Machine-learning estimates, not calculations

With estimated r2SCAN+rVV10, we obtain for AuSn(0001) on a TmMg(110) substrate an interfacial work of separation of 3 J/m2.
With estimated r2SCAN+rVV10, we obtain for Sc(0001) on ZnO(11−20) (wurtzite structure) (remark: this method failed a lab check: a work of adhesion's change between two substrates) an interfacial work of separation of 3.8 J/m2.